Surrogate-model predictions

Ni3Sn4(001)/tantalum oxynitride (111) junction | ML-estimated r²SCAN+rVV10 (remark: this method failed a lab check: work of separation) | work of separation W_sep: 1.15 J/m²
potassium(100)/cubic zirconia(110) junction | ML-estimated r²SCAN+rVV10 (remark: this method failed a lab check: work of separation) | work of separation W_sep: 0.52 J/m²
Nb5N6(10-10)/boron arsenide (110) junction | ML-estimated r²SCAN+rVV10 (remark: this method failed a lab check: work of separation) | work of separation W_sep: 2.37 J/m²
yttrium diboride (10-11)/Ni3Sn4(001) junction | ML-estimated r²SCAN+rVV10 | work of separation W_sep: 2.26 J/m²
Cu2ZnGeTe4(100)/magnesium oxide (100) junction | ML-estimated r²SCAN+rVV10 | work of separation W_sep: 0.21 J/m²
InGaO3(11-20)/lead chlorofluoride (001) junction | ML-estimated r²SCAN+rVV10 | work of separation W_sep: 0.76 J/m²
Pbcn AlTaO4(010) on Pnma ThSe2(100) | ML-estimated r²SCAN+rVV10 | work of separation W_sep: 0.36 J/m²
LiPd(0001)/platinum manganese (110) junction | ML-estimated r²SCAN+rVV10 | work of separation W_sep: 3.37 J/m²
Cu3Sn(100)/titanium aluminide (101) junction | ML-estimated r²SCAN+rVV10 | work of separation W_sep: 3.31 J/m²
molybdenum phosphide (10-10)/Ga3PO7(11-20) junction | ML-estimated r²SCAN+rVV10 (remark: this method failed a lab check: work of separation) | work of separation W_sep: 1.75 J/m²
P63/mmc PdTe(10-11) on P6/mmm LaZn5(11-21) | ML-estimated r²SCAN+rVV10 | work of separation W_sep: 2.21 J/m²
copper(100)/rhenium(0001) junction | ML-estimated r²SCAN+rVV10 | work of separation W_sep: 3.95 J/m²
PtCoO2(0001)/RbDyS2(10-14) junction | ML-estimated r²SCAN+rVV10 (remark: this method failed a lab check: work of separation) | work of separation W_sep: 2.43 J/m²
tin diselenide (0001)/cadmium telluride (110) junction | ML-estimated r²SCAN+rVV10 | work of separation W_sep: 0.19 J/m²
RbHgF3(110)/silver indium telluride (110) junction | ML-estimated r²SCAN+rVV10 | work of separation W_sep: 1.08 J/m²
trinickel phosphide (110)/titanium(III) oxide (0001) junction | ML-estimated r²SCAN+rVV10 | work of separation W_sep: 2.12 J/m²
gold(100)/hafnium ditelluride (0001) junction | ML-estimated r²SCAN+rVV10 | work of separation W_sep: 0.79 J/m²
Sb(0001) on Sc-ended ScB2(0001) (aluminium diboride structure) | ML-estimated r²SCAN+rVV10 (remark: this method has passed no lab check, and failed one on pairs that react) | work of separation W_sep: 1.6 J/m²
Fm-3m ThN(100) on P21/m MoTe2(001) | ML-estimated r²SCAN+rVV10 | work of separation W_sep: 1.37 J/m²
P-3m1 Sb2Te(0001) on Fm-3m Cu(110) | ML-estimated r²SCAN+rVV10 | work of separation W_sep: 1.47 J/m²
lanthanum(111)–scandium nitride (001) interface | ML-estimated r²SCAN+rVV10 (remark: this method failed its lab check) | work of separation W_sep: 1.52 J/m²
Im-3m W(110) on Fm-3m Pt(100) | ML-estimated r²SCAN+rVV10 | work of separation W_sep: 5.9 J/m²
VRh3(100)/tantalum nitride (10-10) (P-6m2) junction | ML-estimated r²SCAN+rVV10 | work of separation W_sep: 3.36 J/m²
NdHg(111)/strontium titanate (100) junction | ML-estimated r²SCAN+rVV10 (remark: this method failed a lab check: work of separation) | work of separation W_sep: 1.89 J/m²
F-43m BN(110) on R-3c AlF3(01-12) | ML-estimated r²SCAN+rVV10 | work of separation W_sep: 0.59 J/m²
Hf3Te2(001)/antimony(0001) junction | ML-estimated r²SCAN+rVV10 | work of separation W_sep: 0.33 J/m²
P-3m1 CaMg2As2(0001) on Fm-3m CdF2(111) | ML-estimated r²SCAN+rVV10 | work of separation W_sep: 1.02 J/m²
tungsten disilicide (110)/Sr2PdO3(001) junction | ML-estimated r²SCAN+rVV10 (remark: this method failed a lab check: work of separation) | work of separation W_sep: 1.18 J/m²
Pt2B(0001)/silicon(111) junction | ML-estimated r²SCAN+rVV10 (remark: this method failed a lab check: work of separation) | work of separation W_sep: 3.52 J/m²
hexagonal molybdenum ditelluride (0001)/Na3OCl(110) junction | ML-estimated r²SCAN+rVV10 | work of separation W_sep: 0.29 J/m²
platinum ditelluride (0001)/dysprosium dihydride (111) junction | ML-estimated r²SCAN+rVV10 | work of separation W_sep: 1.22 J/m²
molybdenum mononitride (10-10)/zinc diselenide (100) junction | ML-estimated r²SCAN+rVV10 (remark: this method failed a lab check: work of separation) | work of separation W_sep: 1.91 J/m²